Estimated by a model fitted to DFT

We ran ML-estimated r²SCAN+rVV10 on Fm-3m Pt(111) on Fm-3m Ir2P(100) and found that its W_sep is 4.42 J/m^2.
When the hexagonal LaGa₂(101̄2)/cubic YB₆(110) interface is calculated with ML-estimated r²SCAN+rVV10, the W_sep is 2.69 J/m^2.
We ran ML-estimated r²SCAN+rVV10 on the tetragonal Ir₃Si(110)/c-BN(110) interface (remark: this method failed a lab check: work of separation) and found that its W_sep is 2.13 J/m^2.
When the cubic MgPd(111)/α-Ga(100) interface is calculated with ML-estimated r²SCAN+rVV10, the W_sep is 2.78 J/m^2.
We ran ML-estimated r²SCAN+rVV10 on a Sr(001) coating on TiO2-terminated SrTiO₃(001) (remark: this method failed a lab check: a work of adhesion's change between two substrates) and found that its W_sep is 1.94 J/m^2.
We ran ML-estimated r²SCAN+rVV10 on the tetragonal TiAl(101)/L12 CuAu₃(111) interface and found that its W_sep is 3.53 J/m^2.
We ran ML-estimated r²SCAN+rVV10 on Fd-3m YPt2(110) on P63/mmc AlTi4N3(0001) and found that its W_sep is 4.57 J/m^2.
We ran ML-estimated r²SCAN+rVV10 on P6/mmm ScB2(10-11) on Fm-3m Th(100) and found that its W_sep is 2.63 J/m^2.
When the monoclinic Nb₂Se(100)/α2-Ti₃Al(101̄0) interface is calculated with ML-estimated r²SCAN+rVV10, the W_sep is 2.88 J/m^2.
When the monoclinic Nb₂Se₃(101̄)/SiO₂(100) (P4₁2₁2) interface is calculated with ML-estimated r²SCAN+rVV10 (remark: this method failed a lab check: work of separation), the W_sep is 1.14 J/m^2.
We ran ML-estimated r²SCAN+rVV10 on the cubic LiZn(110)/δ-NbN(100) interface and found that its W_sep is 1.55 J/m^2.
We ran ML-estimated r²SCAN+rVV10 on P63/mmc GaS(0001) on I41/a SrAu2O4(100) and found that its W_sep is 0.38 J/m^2.